# ML estimates for real and hypothetical materials (not first-principles results)

crystal; space group; system; method; remark; result
single-layer phosphorene contacted by iridium oxide (110); -; -; ML-r2SCAN+rVV10 with HSE06 band edges; this method failed a lab check; electron injection barrier 0.3 eV
SrZrO3; Pbam; (101) surface, from the bulk band edges; ML-DFT-r2SCAN; -; E_vac − E_VBM 5.8 eV
In4Ga3N7; P3_1; -; ML-DFT-r2SCAN; -; high-frequency dielectric constant 7.2
Si10Te68S22 glass; -; -; ML-r2SCAN+rVV10; a learned potential made the glass; Young's modulus 18 GPa
Pb2SrO2Br2; C2/m; -; ML-r2SCAN+rVV10; -; m_e* 0.5 m₀
MnZr2Cl6; P-3m1; -; ML-r2SCAN+U+rVV10; -; G-modulus 16 GPa
aluminum antimonide–ZnxMg1−xTe (x = 0.9375) heterointerface, (001) orientation, at the in-plane lattice constant of In0.5Ga0.5Sb; -; -; ML-HSE06+SOC; this method failed a lab check; VBM of AlSb relative to Zn0.9375Mg0.0625Te 0.3 eV
MnCo2CuN; P4/mmm; -; ML-DFT-r2SCAN; -; estimated bandgap 0.0 eV
amorphous W68Pb32 oxide; -; -; ML-r2SCAN+rVV10; a learned potential made the glass; formation energy relative to the pure elements -2.2 eV per atom
Mo3In2N; P4_132; (110) face; ML-DFT-r2SCAN; -; surface energy per unit area 1.2 J/m2
PbAl2SiO6; P4mm; -; ML-DFT-r2SCAN; -; bulk modulus B 106 GPa
C18H11IN2O; P-1; As on the C site (As_{C}); ML-r2SCAN+rVV10 with HSE06 band edges; further charges may be stable; (+/0) charge transition level above the VBM 1.0 eV
Mg8Zn4Bi9Pb3; Cmmm; -; ML-DFT-r2SCAN; -; ΔE_f -0.1 eV per atom
La2AlAgAs2O2; P-4m2; Ag/Al site exchange, charge: 0; ML-DFT-r2SCAN; -; site-exchange energy for two neighboring atoms 1.0 eV
Li4Zn5H6N5Cl5; P2_1/m; (100) face; ML-r2SCAN+rVV10; -; E_vac − E_VBM 5.9 eV
As2Hf3O11; P-1; -; ML-r2SCAN+rVV10; without LO-TO splitting; highest phonon wavenumber at q = 0 (without LO–TO splitting) 929 cm⁻¹